Estimates, from a fitted model

Columns: ML-estimated bandgap [electronvolts]; ML-estimated rigidity modulus [gigapascals]
Tl<sub>2</sub>TaAs<sub>2</sub>S<sub>6</sub>, 1.62 13.9
Ge<sub>0.9</sub>Al<sub>0.1</sub>O<sub>2</sub>, 5.00 41.3
Sc(CuTe)3, 0.22 26.3
SeSi<sub>3</sub>, 1.12 26.9
PbS<sub>0.95</sub>Rh<sub>0.05</sub>, 0.52 26.1
YbPr<sub>0.95</sub>Tm<sub>0.05</sub>Se<sub>3</sub>, 1.33 29.9
Al<sub>3</sub>P<sub>3</sub>Li<sub>9</sub>C<sub>3</sub>NO<sub>14</sub>, 6.39 45.5
CaCdI<sub>3</sub>Br, 3.79 8.6
PrEuO3, 3.39 61
RbInO<sub>2</sub>, 3.63 48.6
Cu<sub>2</sub>GeSe<sub>0.51</sub>S<sub>2.49</sub>, 1.54 29.9
RbLi3S2, 4.19 21.3
CaSr<sub>2</sub>Co<sub>4</sub>AlH<sub>21</sub>, 2.56 29.6
Li0.96Rb0.04B3O5, 7.61 43.9
S<sub>0.1</sub>Se<sub>0.9</sub>, 1.96 9.6
orthorhombic CsH<sub>4</sub>HfN<sub>3</sub> [Pnma, orthorhombic], 3.34 19.0
monoclinic CuIn<sub>2</sub>(P<sub>2</sub>O<sub>7</sub>)<sub>2</sub> [C2/c, monoclinic], 3.34 39.4
Ag<sub>6</sub>GeSeO<sub>8</sub>, 1.49 21.1
K<sub>0.08</sub>Na<sub>0.92</sub>BiS<sub>2</sub>, 1.00 23.1
In<sub>0.5</sub>B<sub>0.5</sub>As, 1.01 46.6
BaNaAs, 1.11 21.2
CaCe2S3.2Se0.8, 2.18 32.4
Sc<sub>0.1</sub>Fe<sub>0.9</sub>SbYO<sub>4</sub>Cl, 2.03 35.1
Hf2SN2, 3.14 91